Machine-learning estimates, not calculations

| formula | functional | remark | work of separation [J/m²] |
|---|---|---|---|
| P4/mbm Ta3B2(111) on I4/mcm Zr2Ni(110) | surrogate r²SCAN+rVV10 | - | 4.69 |
| HfTe2(0001) (P-3m1) deposited on Ag(111) (Fm-3m) | surrogate r²SCAN+rVV10 | - | 0.85 |
| Re(10-11) (P63/mmc) deposited on P2O5(100) (Pnma) | surrogate r²SCAN+rVV10 | this method failed a lab check: work of separation | 0.54 |
| Cu3Au(111) (Pm-3m) deposited on MgB9N(0001) (R-3m) | surrogate r²SCAN+rVV10 | this method failed a lab check: work of separation | 3.05 |
| ErMg(110) (Pm-3m) deposited on Y2C(10-14) (R-3m) | surrogate r²SCAN+rVV10 | - | 1.76 |
| SrHBr(001) (P4/nmm) deposited on LiZnP(110) (F-43m) | surrogate r²SCAN+rVV10 | - | 0.23 |
| GaAs(111)A (F-43m) deposited on Bi2O2S(021) (Pnnm) | surrogate r²SCAN+rVV10 | - | 0.69 |
| W(100) (Im-3m) deposited on Hg3S2Cl2(100) (I213) | surrogate r²SCAN+rVV10 | this method failed a lab check: work of separation | 3.43 |
| SrMg2N2(0001) (P-3m1) deposited on SiC(110) (F-43m) | surrogate r²SCAN+rVV10 | - | 2.37 |
| Sr2Nb5O9(001) (P4/mmm) deposited on Ni5Ge3(100) (C2) | surrogate r²SCAN+rVV10 | - | 1.71 |
| MgV2O6(001) (C2/m) deposited on HfS2(0001) (P-3m1) | surrogate r²SCAN+rVV10 | - | 0.26 |
| Im-3m Na(110) on P42/mnm IrO2(110) | surrogate r²SCAN+rVV10 | - | 2.48 |